# Properties predicted by machine learning for materials that may not exist (not simulated directly)

RbCa6MgMn3Cl21 (#150)
functional: ML-r2SCAN+rVV10
CBM effective mass: 5.3 m₀